Learned estimates of DFT results for known or invented materials (not simulated directly):

- barium titanium nitride BaTi<sub>3</sub>N<sub>4</sub> (P6<sub>3</sub>/mmc, no. 194): ML-hybrid DFT (HSE06) predicted band gap E<sub>g</sub> 0.0 eV
- potassium nickel platinum oxide K<sub>3</sub>Ni<sub>2</sub>PtO<sub>6</sub> (Pmm2, no. 25): ML-r²SCAN+U ħω_p 1.0 eV